However they are worded, all statements below give machine-learned estimates of the named method's results, not calculations or measurements. Some random noise has been added.

For the segregation energy (dopant energy at the best interface site minus that inside the semiconductor) for As substituting for Si located at the Si(001)/a-La₀.₈Si₀.₂O₁.₆ boundary (remark: an idealized interface; a learned potential made the glass), the ML-predicted r2SCAN meta-GGA value is -0.2 eV.
We report the ML-predicted r2SCAN meta-GGA interfacial work of separation for the Ir(001)/Al₂O₃(100) (β-gallia structure) stack with N at a coverage of 0.44 ML between the layers (remark: not checked against measurements) as 0.1 J m-2.
Density functional theory with ML-predicted r²SCAN+rVV10 puts the work of separation (relaxed separated slabs minus the joined interface, per unit area, with the impurity on its preferred side) for Cr(110)/TaN(110) (rock salt structure) with 2.4 P atoms per square nanometre between film and substrate (remark: this method has passed no lab check, and failed one on pairs that react) at 3.7 J m-2.
For Ag(001)/Ta-terminated Ta₂AlC(0001) (211 MAX structure) with an amount of H equivalent to 1.27 ML between film and substrate (remark: not checked against measurements), the interfacial work of separation at the ML-predicted r2SCAN meta-GGA level of theory is 1.2 J m-2.
The binding energy of the complex (positive = bound) for neutral defects for a vacancy of Si next to Pd on Si's site in zinc-blende SiGe (F-43m, an ordered alloy), according to ML-predicted HSE06 hybrid DFT, is 2.3 eV.
For reference, the ML-predicted HSE06 hybrid DFT binding energy (positive if they attract) (between neutral defects) for a Nb–Pt defect pair (Nb_La–Pt_La) in rhombohedral lanthanum aluminate is 1.3 eV.
The ML-predicted r2SCAN meta-GGA segregation energy (dopant energy at the best interface site minus that inside the semiconductor) for Ge at a site normally held by Si at the boundary between Si(110) and a film of NiGe (MnP type) (remark: an idealized interface) is -0.3 eV.
Method: ML-predicted HSE06 hybrid DFT; property: E_b (energy cost of separating the pair) for neutral defects; structure: a Na atom occupying a Hf lattice site paired with interstitial Ti (Na(Hf)–Ti(i)) in ferroelectric orthorhombic HfO2; value: 7.9 eV.
For a system consisting of Pt on Ge's site next to Ru on Si's site in zinc-blende SiGe (F-43m, an ordered alloy), the ML-predicted HSE06 hybrid DFT Eb (neutral pair from neutral constituents, positive if bound) is 0.22 eV.
Density functional theory with ML-predicted r2SCAN meta-GGA puts the relaxed film-substrate work of separation for the Tl(0001)/V-terminated VB₂(0001) (aluminium diboride structure) interface with F impurities at 1.3e15 cm⁻² (remark: not checked against measurements) at 0.27 J m-2.
Modelling substitutional Mg on the Si site at the plane of contact between Gd and SiGe(001) (remark: an idealized interface) with ML-predicted r2SCAN meta-GGA, one finds that the dopant segregation energy (best interface site relative to the semiconductor interior, negative if the interface is preferred) is -2.19 eV.
Estimated energy of segregation (dopant at the optimal interface site minus dopant in the semiconductor) for the Mg (hcp)/Si(001) heterointerface hosting the Ru_i defect (remark: an idealized interface) (ML-predicted r2SCAN meta-GGA): -2.2 eV.
If ML-predicted HSE06 hybrid DFT is used for a Mn–Nb defect pair (Mn_{i}–Nb_{Si}) in hafnon (hafnium orthosilicate), the resulting pairing energy (neutral defects, energy cost of separating the pair) is 0.32 eV.
Question: For a complex of an interstitial Al atom and F on a lattice site in diamond cubic Si, what is the complex binding energy (neutral pair from neutral constituents, energy released on pairing) in ML-predicted HSE06 hybrid DFT? Answer: 4.12 eV.
If you need the binding energy (positive = bound) for neutral pair from neutral constituents for the complex formed by substitutional tellurium on the oxygen site and interstitial oxygen in wurtzite zinc oxide (P6_3mc), ML-predicted HSE06 hybrid DFT gives 0.2 eV.
Modelling an extra Mn atom between lattice sites at the interface between ErSi and Ge(001) (remark: an idealized interface) with ML-predicted r2SCAN meta-GGA, one finds that the interface segregation energy (lowest-energy interface site minus semiconductor bulk site) is -2.6 eV.
When an interface holding a sheet density of 9.5e14 F atoms per cm² between Ir(111) and PtCoO₂(11-20) (delafossite structure) (remark: this method has passed no lab check, and failed one on pairs that react) is treated with ML-predicted r²SCAN+rVV10, the relaxed separation work is about 2.1 J m-2.
If you need the binding energy (positive if they attract) (between neutral defects) for a Te–Mo defect pair (Te_{Si}–Mo_{i}) in Si, ML-predicted HSE06 hybrid DFT gives 0.5 eV.
